Sc7AlIn3N11 (space group P42mc, no. 105) was studied in ML-r2SCANh, where its static k value equals 32.7. Within ML-DFT-r2SCAN, BaSr7O4F8 (space group C2, no. 5) is found to have a static k value of 9.2. Sc3BiAs4O12 (space group R32, no. 155) was studied in ML-r2SCANh, where its static k value equals 12.2. Ag4MnSi2S7 (space group C2, no. 5) was studied in ML-r2SCAN and PBEsol+U, where its static k value equals 9.6. Within ML-r2SCAN and r2SCAN+rVV10, CaMg2P2 (space group P-3m1) is found to have a static k value of 13.1. Sr2HfSnN4 (space group P2/m, no. 10) was studied in ML-DFT-r2SCAN, where its static k value equals 61.5. K5LiCa3As4O16 (space group R3, no. 146) was studied in ML-DFT-r2SCAN, where its static k value equals 10.0. Within ML-r2SCAN+U and HSE06, Mo2O3 (space group Pnma, no. 62) is found to have a static k value of 18.3.